Formula	Symmetry	System	Method	Result
intermetallic TaAl5	No. 182	Al diffusion via vacancies, path: the easiest	ML-r2SCAN on a learned potential's paths	migration barrier 0.58 eV
orthorhombic SnS(100) on cubic Mg2Ge(111)	-	-	ML-r2SCAN+rVV10 with HSE06 band edges	valence offset (film less substrate) -1.00 eV
scheelite ThGeO4	-	Th_{i} diffusion, ion charge: 4, path: the easiest	ML-HSE06 on a learned potential's paths	migration barrier 2.19 eV
AgTaMo2S6	Cmcm	Ta migration by the vacancy mechanism, charge: 1, path: the easiest	ML-r2SCAN+rVV10 on a learned potential's paths	migration barrier 2.15 eV